{"compound": "InRb2Sn2", "space_group": "P4/mbm, #127", "method": "ML-DFT (r2SCAN)", "formation energy [eV per atom]": -0.24}
{"compound": "HoLi2Te4Y(0001) surface", "space_group": "P3m1, #156", "method": "ML-r2SCAN+rVV10", "remark": "4f levels left out", "ionization potential (IP) [eV]": 4.13}
{"compound": "glassy AsSbTe (atomic ratio As:Sb:Te = 9:21:70)", "method": "an ML model of a learned potential", "density ρ [g/cm^3]": 5.97}
{"compound": "Gd2O16RaS4(110) surface", "space_group": "C2/m, #12", "system": "from the bulk band edges", "method": "ML-hybrid DFT (HSE06)", "ionization potential (IP) [eV]": 8.76}
{"compound": "CaCuLaSi3", "space_group": "Fmmm, #69", "method": "ML-DFT (r2SCAN)", "estimated energy band gap [eV]": 0.00}
{"compound": "AgLa4Pd", "space_group": "Cmmm, #65", "method": "ML-DFT (r2SCAN)", "plasma frequency ωp [eV]": 3.32}
{"compound": "Cs5LaO18P4Se2", "space_group": "P21, #4", "system": "P_{i} diffusion, ion charge: 1, path: the easiest", "method": "ML-HSE06 on a learned potential's paths", "migration energy barrier [eV]": 0.95}
{"compound": "TlBi(SO4)2", "space_group": "R-3", "method": "ML-hybrid DFT (HSE06)", "estimated energy band gap [eV]": 5.46}
{"compound": "glassy GeTeS (atomic ratio Ge:Te:S = 25:46:29)", "method": "ML-DFT (r2SCAN)", "remark": "a learned potential made the glass", "static dielectric constant": 15.8}
{"compound": "amorphous SiO2/HfO2 with an oxide layer of 50% Lu and 50% V", "method": "ML-DFT (r2SCAN)", "remark": "a learned potential made the glass; this method failed a lab check; the HfO2 is largely crystalline", "Vth shift [V]": -0.120}
{"compound": "glassy AsTeSe (atomic ratio As:Te:Se = 3:12:85)", "method": "ML-DFT (r2SCAN)", "remark": "a learned potential made the glass", "static dielectric constant": 11.3}
{"compound": "CoSn2 on SiGe(001)", "method": "ML-DFT (r2SCAN)", "specific interface energy γi [J/m2]": 0.68}
{"compound": "single-layer MoS2 in contact with ZrSiTe", "method": "ML-r2SCAN+rVV10 with HSE06 band edges", "remark": "this method failed a lab check", "Ec − EF at the interface [eV]": 0.81}
{"compound": "NdHf2SbO8", "space_group": "P-1", "method": "ML-GW (G0W0 from r2SCAN)", "remark": "4f levels left out", "estimated energy band gap [eV]": 5.44}
{"compound": "Hf7O16Os", "space_group": "P-1, #2", "system": "Nb substituting for Os (Nb_{Os})", "method": "ML-hybrid DFT (HSE06)", "remark": "further charges may be stable", "charge-state transition level (0/1-) referenced to the VBM [eV]": 2.54}
{"compound": "Fm-3m YP(100) on I4/m Ga2Te5(121)", "method": "ML-r2SCAN+rVV10 with HSE06 band edges", "remark": "this method failed a lab check", "Ec − EF at the interface [eV]": 0.74}